Neither calculated nor measured, every value below is a machine-learned model's estimate of what the named method would find. Some random noise has been added.

Based on ML-estimated HSE06, the association energy (energy released on pairing, with all species neutral) for one C atom in place of a host Si atom as a nearest neighbour of Mg substituting for Ge in SiGe, ordered as zinc blende (the real alloy is random) is estimated at 1.42 eV.
For the binding energy (cost of moving the two defects far apart, all species neutral) for O on a host lattice site immediately neighbouring interstitial H in germanium, the ML-estimated HSE06 value is 1.7 eV.
Modelling SiGe, ordered as zinc blende (the real alloy is random) containing an interstitial Pd atom and a single Au atom replacing Si as nearest neighbours with ML-estimated HSE06, one finds that the binding energy (separated minus paired, all defects neutral) is about 1.2 eV.
When a defect pair in SiGe, ordered as zinc blende (the real alloy is random) with a single F atom replacing Si next to a single Ni atom replacing Ge is treated with ML-estimated HSE06, the pairing energy (isolated neutral defects minus neutral pair, positive if bound) is 1.5 eV.
Evaluating the neutral binding energy (referenced to the two isolated neutral defects, positive if pairing is favoured) for the nearest-neighbour pair of Sr at a site normally held by Si and a single Br atom replacing Ge in SiGe (F-43m) with ML-estimated HSE06 gives 3.44 eV.
Note on silicon containing the Li_i defect attached to the ZnV cluster (remark: all defects neutral): interstitial trapping energy with ML-estimated HSE06 is 1.3 eV.
The full dissociation energy (cost of separating the cluster into a vacancy and individual dopants, all neutral) for the SZn3V cluster in germanium, according to ML-estimated HSE06, is about 5.2 eV.
Applied to a vacancy decorated with one B and two As on adjacent substitutional sites in Ge (Fd-3m), ML-estimated HSE06 gives the overall cluster binding energy (all species neutral, positive when more stable than the fully separated parts) as about 3.3 eV.
Based on ML-estimated HSE06, the association energy (energy released on pairing, with all species neutral) for a pair of adjacent defects in Ge comprising a vacant lattice site and Ca on a host lattice site is estimated at about 2.9 eV.
ML-estimated HSE06 capture energy (drop in energy on adding one neutral interstitial to the neutral cluster) for a single Al interstitial bound to the dopant-decorated vacancy S2V in silicon: about 4.12 eV.
The predicted defect binding energy (pair and separate parts all uncharged, positive means bound) for the 1NN complex of the Pt-on-Ge substitution with Si at a site normally held by Ge in germanium, using ML-estimated HSE06, is about 0.1 eV.
Evaluating the binding energy (cost of moving the two defects far apart, all species neutral) for SiGe with vanadium substituting for Si sitting right next to one Al atom in an interstitial position with ML-estimated HSE06 gives 2.02 eV.
With the ML-estimated HSE06 functional, the neutral-pair binding energy (positive when the pair is more stable than its separate neutral parts) for substitutional vanadium and a single Sn atom replacing Ge side by side in Ge (Fd-3m) works out to 0.1 eV.
